Rough figures, taken from calculations and perturbed at random.

The short answer is that the approximate r2SCAN+rVV10 with HSE06 band edges hole barrier from the lower sheet into the upper for a MoSTe/WSe2 heterobilayer (remark: this method failed a lab check: barrier for holes) is about -0.69 eV.
The entry for Al on Si's site next to vanadium (V, which isn't a vacancy) on Si's site in 4H-SiC (P63mc) records the approximate HSE06 transition level below conduction band (-1/-2) as 0.58 eV.
The approximate PBE0 number for the binding energy (positive if they attract) (C_O(+4) + Ca_Ga(-1) → C_O–Ca_Ga(+3)) of the Ca-C pair (Ca_Ga–C_O) in beta-Ga2O3 (C2/m) (remark: the host may rearrange around C_O–Ca_Ga(+3); C_O–Ca_Ga(+3) may not be converged) is 1.85 eV.
In approximate HSE06 (Ansatz, unrelaxed), the segregation energy from the bulk associated with B for Si in plane 2 (site 4, with 1 Ti and 4 Si as neighbours) at a contact of amorphous Ti0.50Si0.50 on Si, sample 7 is -0.52 eV.
Applied to substitutional Mg on Ge or Si sites at the Si0.5Ge0.5/Si(110) interface (1.19×10¹⁴ per cm²) (remark: another sort of site lies lower; the alloy is an ordered stand-in), approximate r2SCAN gives the energy relative to the main interface site (in place of Si, in the interior of Si0.5Ge0.5) as about -0.02 eV.
[approximate HSE06] The segregation energy (from the interior of Si) for Pb incorporated on Ge or Si sites at the boundary between the Ge layer and the underlying Si(110) (1.59×10¹⁴ per cm²) is 0.0 eV.
The value we adopt for the approximate LDA (VASP) segregation energy per defect of a Σ3(111) grain boundary in Co with C in hole 1, in a 4-fold cell is about -0.06 eV.
For reference, the approximate r2SCAN+rVV10 with HSE06 band edges hole barrier from the lower sheet into the upper for a PbBi2Te4/SnSe2 heterobilayer (remark: this method failed a lab check: barrier for holes) is -1.1 eV.
For the hole barrier from the first layer into the second for the junction between GaP and AlAs1−xPx (x = 0.6875), coherently strained to (001)-oriented GaP, the approximate HSE06 + SOC value is about 0.14 eV.
When an oxygen–magnesium divacancy (Va_O–Va_Mg) in MgO is treated with approximate HSE06, the binding energy (positive if they attract) (between neutral defects) is 7.22 eV.
Within the approximate r2SCAN approximation, the migration barrier (within the (0 0 1) plane) for Sn_i migration in AlN (charge state 0) (remark: r2SCAN's barrier changed by +0.33 eV from the smaller supercell to the larger, so it may not be converged in the cell's size) takes the value 1.35 eV.
Approximate HSE06 predicts the partition energy (inside In0.25Ga0.75N less inside GaN) for the In0.25Ga0.75N/GaN(0001) heterojunction with an interfacial O_N defect (2.85×10¹⁴ per cm²) to be about -0.52 eV.
